Estimates, from a fitted model

# ML-estimated E_g [electronvolts]; ML-estimated formation enthalpy [eV per atom]; ML-estimated thermal conductivity [W/mK]; ML-estimated melting temperature T_m [K]
Na0.06Cs1.94P3, 1.43 -0.57 0.83 889
KSmSiSe4, 2.60 -1.43 0.95 1229
NaPrF0.1P1.9S6, 2.79 -1.15 0.88 1080
MgSn2P2O10 (space group P2_1/c), 4.90 -2.44 5.4 1558
Tl2.07Zn1.06Ge0.86Si0.1Se4, 1.57 -0.49 0.479 958
NaNb3Bi4O12, 3.05 -2.09 1.10 1387
K2I4O11, 3.91 -0.74 1.09 673
CdCs2Te2, 2.97 -1.03 0.55 982
Tl2F0.05P0.95S3, 2.44 -0.46 0.490 768
Ti0.98La0.02O2, 3.21 -3.28 5.4 1989
Sn0.77TePb0.23, 0.06 -0.32 2.11 1072
SnHgAg2S4, 1.38 -0.30 0.72 1104
Ga4CdSe7, 2.50 -0.76 1.55 1272
Ag2TeIr2S6, 0.98 -0.32 1.61 1112
TlHoSe2, 1.50 -1.51 1.10 1564
K2P6TiO18, 3.68 -2.55 2.59 1099
ZnCl2O2 (space group C2/c), 3.64 -0.62 1.76 533
AgCd9Gd3K2As10, 0.60 -0.59 1.19 1281
SbH4N2O3, 3.99 -0.65 1.40 504
Sr3Ag2F8, 4.96 -3.18 1.24 1181
BrGd0.9Lu0.1O (space group P4/nmm), 5.41 -3.23 2.25 1709
ZnHg3O2Cl4, 2.79 -0.94 0.60 701
Dy3Mg0.5GeS6.58Se0.42, 2.51 -1.77 0.98 1492
AlAs0.88P0.12, 2.15 -0.63 25.8 1895